Calculated results with some random noise added

Q: What does approximate HSE06 give for a complex of F in place of one O atom and a vacant Zr site in HfZrO4 (Pc) (an ordered alloy) (remark: F_O–v_Zr can rearrange into a lower defect)?
A: The ε(-1/-3) − E_V is 1.65 eV.

Q: What does approximate HSE06 give for Ge on Zr's site next to Y on Zr's site in monoclinic ZrO2?
A: The binding energy associated with Ge_Zr(+1) + Y_Zr(-1) → Ge_Zr–Y_Zr(0) is 0.84 eV.

Task: estimate the approximate HSE06 result for the first-neighbour pair formed by Be substituting for Ga and one As atom in place of a host N atom in wurtzite GaN (P63mc) (remark: As_N–Be_Ga can rearrange into a lower defect).
Answer: energy of the +1/0 transition above the valence band top 0.41 eV

Q: What does approximate HSE06 give for a C_As substitution next to substitutional Ga on the As sublattice in zinc-blende GaAs?
A: The fixed-charge binding energy for C_As(-1) + Ga_As(-2) → C_As–Ga_As(-3) is -0.29 eV.